ML estimates (not first-principles results):

We ran ML-DFT (r2SCAN) on Hf4VC5 (C2/m) and found that its bulk modulus is 251 GPa.